Machine-learning estimates, not calculations

Fm-3m Pt(110) on P63/mmc Zn(0001)
functional: surrogate r2SCAN+rVV10
ideal work of separation (W_sep): 4.12 J/m2

PbSe (110)/Na3OCl (100) interface
functional: surrogate r2SCAN+rVV10
ideal work of separation (W_sep): 0.63 J/m2

Nb3Pt (111)/Cu (110) interface
functional: surrogate r2SCAN+rVV10
ideal work of separation (W_sep): 4.17 J/m2

orthorhombic perovskite-structured YAlO3 (100) with an Ag (001) overlayer
functional: surrogate r2SCAN+rVV10
remark: this method failed a lab check: a work of adhesion's change between two substrates
separation work: 0.93 J/m2

TaAs2 (20-1)/PaN (100) interface
functional: surrogate r2SCAN+rVV10
ideal work of separation (W_sep): 2.56 J/m2

Nb (100)/Nb5N6 (10-10) interface
functional: surrogate r2SCAN+rVV10
ideal work of separation (W_sep): 4.01 J/m2

YRh2 (100)/HfN (100) interface
functional: surrogate r2SCAN+rVV10
ideal work of separation (W_sep): 2.81 J/m2

ilmenite-structured MgTiO3 (0001) with a Pt (111) overlayer
functional: surrogate r2SCAN+rVV10
remark: this method failed a lab check: a work of adhesion's change between two substrates
separation work: 1.01 J/m2

LaZn5 (11-21)/LiRhO2 (10-14) interface
functional: surrogate r2SCAN+rVV10
remark: this method failed a lab check: work of separation
ideal work of separation (W_sep): 2.34 J/m2

Pm-3m LiTl(111) on Pa-3 PdAs2(111)
functional: surrogate r2SCAN+rVV10
ideal work of separation (W_sep): 1.91 J/m2

MoC (11-20)/InOF (100) interface
functional: surrogate r2SCAN+rVV10
remark: this method failed a lab check: work of separation
ideal work of separation (W_sep): 2.59 J/m2

RuO2 (110)/CuMnAs (100) interface
functional: surrogate r2SCAN+rVV10
ideal work of separation (W_sep): 2.62 J/m2

Pt2B (10-10)/CaSnF6 (01-12) interface
functional: surrogate r2SCAN+rVV10
remark: this method failed a lab check: work of separation
ideal work of separation (W_sep): 0.64 J/m2

rutile-structured OsO2 (101) with a Pt3Sn (111) overlayer
functional: surrogate r2SCAN+rVV10
remark: this method has passed no lab check, and failed one on pairs that react
separation work: 1.93 J/m2

Co2MnGe (110)/GdScO3 (001) interface
functional: surrogate r2SCAN+rVV10
remark: this method failed a lab check: work of separation
ideal work of separation (W_sep): 2.1 J/m2

wurtzite-structured GaN (10−10) with an Au (111) overlayer
functional: surrogate r2SCAN+rVV10
remark: this method failed its lab check
separation work: 1.6 J/m2

Cu (111)/VB (111) interface
functional: surrogate r2SCAN+rVV10
ideal work of separation (W_sep): 3.58 J/m2

Pnma CoB(210) on P63/mmc Ta2GaC(0001)
functional: surrogate r2SCAN+rVV10
ideal work of separation (W_sep): 5.48 J/m2

ScB2 (0001)/Nb3B4 (001) interface
functional: surrogate r2SCAN+rVV10
ideal work of separation (W_sep): 5.53 J/m2

I4/mcm Ta2Si(112) on Cmce Ga(001)
functional: surrogate r2SCAN+rVV10
ideal work of separation (W_sep): 3.26 J/m2

Nb3Pt (100)/Ni2Si (100) interface
functional: surrogate r2SCAN+rVV10
ideal work of separation (W_sep): 4.66 J/m2

Cmc21 Si2N2O(110) on I41/amd SrCu2O2(100)
functional: surrogate r2SCAN+rVV10
ideal work of separation (W_sep): 2.41 J/m2

cubic HfO2 (110)/GaF3 (01-12) interface
functional: surrogate r2SCAN+rVV10
ideal work of separation (W_sep): 0.98 J/m2

PbBr2 (001)/RbTmS2 (0001) interface
functional: surrogate r2SCAN+rVV10
ideal work of separation (W_sep): 0.26 J/m2

ScPd3 (111)/SrHg (100) interface
functional: surrogate r2SCAN+rVV10
ideal work of separation (W_sep): 2.22 J/m2

PtGe (001)/CaGe2O5 (100) interface
functional: surrogate r2SCAN+rVV10
remark: this method failed a lab check: work of separation
ideal work of separation (W_sep): 0.78 J/m2

Ti (10-10)/SrMg2Bi2 (10-11) interface
functional: surrogate r2SCAN+rVV10
remark: this method failed a lab check: work of separation
ideal work of separation (W_sep): 1.64 J/m2

Fm-3m TaN(100) on Pn-3m SiC2N4(100)
functional: surrogate r2SCAN+rVV10
remark: this method failed a lab check: work of separation
ideal work of separation (W_sep): 1.58 J/m2

LaPb3 (110)/Mg2Sn (110) interface
functional: surrogate r2SCAN+rVV10
remark: this method failed a lab check: work of separation
ideal work of separation (W_sep): 1.38 J/m2

LiTl (110)/ScF3 (100) interface
functional: surrogate r2SCAN+rVV10
remark: this method failed a lab check: work of separation
ideal work of separation (W_sep): 0.82 J/m2

CoGa3 (111)/Zr2InN (0001) interface
functional: surrogate r2SCAN+rVV10
ideal work of separation (W_sep): 3.65 J/m2

hexagonal YSi2 (11-20)/LiRhO2 (10-14) interface
functional: surrogate r2SCAN+rVV10
remark: this method failed a lab check: work of separation
ideal work of separation (W_sep): 2.17 J/m2